Estimated by a model fitted to DFT

ML-HSE06 predicts that In on Al's site next to Mn on Al's site in wurtzite AlN (space group P63mc) (remark: shallow levels aren't counted) has a transition level above valence band (+1/0) of 1.32 eV.